The following values are all machine-learning estimates of the named functional's results, rather than calculations or measurements. Some random noise has been added.

Applied to Pt(111) on La-ended La2SiO5(010) (X1 oxyorthosilicate structure) with 11.3 Mg atoms per square nanometre between them (remark: this method failed a lab check: a work of adhesion's change between two substrates), ML-predicted r2SCAN+rVV10 gives the work of adhesion (energy per area to part the interface into relaxed surfaces, leaving the impurity where the energy is lower) as 1.6 J/m².
ML-predicted r2SCAN predicts the segregation energy (negative when the best interface site is more stable than a site inside the semiconductor) for an interstitial Ta atom where YIn meets Si(111) (remark: an idealized interface) to be -1.92 eV.
For reference, the ML-predicted r2SCAN work of separation after relaxation for Cr(110) bonded to ZrO2(111) (baddeleyite structure) with Zr at a coverage of 1/4 ML in between (remark: not checked against measurements) is 1.20 J/m².
Next is the nearest-neighbour pair of interstitial Ni and the Zr_i defect in SiGe (remark: all defects neutral), where ML-predicted HSE06 puts the pairwise binding energy at 0.99 eV.
